Machine-learning estimates, not calculations

We ran surrogate r²SCAN+rVV10 on P-6m2 WC(11-20) on P63/mmc ZrNi3(10-11) and found that its work per unit area to separate the interface into two free surfaces is 4.69 J m⁻². We ran surrogate r²SCAN+rVV10 on BaMgF₄(010) (Cmc2₁) with a SrMg(111) (Pm3̄m) overlayer (remark: this method failed a lab check: work of separation) and found that its work per unit area to separate the interface into two free surfaces is 0.5 J m⁻². When CaSe(100) (Fm3̄m) with an AuI(001) (P4₂/ncm) overlayer is calculated with surrogate r²SCAN+rVV10, the work per unit area to separate the interface into two free surfaces is 0.26 J m⁻². When Mo₃B₂(110) (P4/mbm) with a Ni₂In₃(101̄0) (P3̄m1) overlayer is calculated with surrogate r²SCAN+rVV10, the work per unit area to separate the interface into two free surfaces is 3.67 J m⁻². When Sc₂Se₃(001) (Fddd) with an AlGaAs₂(100) (P4̄m2) [zincblende (110)] overlayer is calculated with surrogate r²SCAN+rVV10, the work per unit area to separate the interface into two free surfaces is 1.27 J m⁻². When NaInSe₂(101̄4) (R3̄m) with a ScPt(110) (Pm3̄m) overlayer is calculated with surrogate r²SCAN+rVV10 (remark: this method failed a lab check: work of separation), the work per unit area to separate the interface into two free surfaces is 1.22 J m⁻². When a film of Ga(010) on BeAl₂O₄(101) is calculated with surrogate r²SCAN+rVV10 (remark: this method failed a lab check: a work of adhesion's change between two substrates), the reversible work per unit area to separate the interface into two free surfaces is 0.89 J m⁻². When a film of CoAl(110) on SnO₂(110) is calculated with surrogate r²SCAN+rVV10 (remark: this method failed a lab check: a work of adhesion's change between two substrates), the reversible work per unit area to separate the interface into two free surfaces is 2.15 J m⁻².